{"formula": "Ba24SbIn7O48", "sg": "Cm", "xc": "ML-r²SCAN", "enthalpy of formation [eV/atom]": -2.25}
{"formula": "I-42d CuBSe₂ (101) on a P-4m2 AlInAs₂ (112) [zincblende (110)] substrate", "xc": "ML-r²SCAN+rVV10 with HSE06 band edges", "valence band offset (film relative to the substrate) [eV]": 0.13}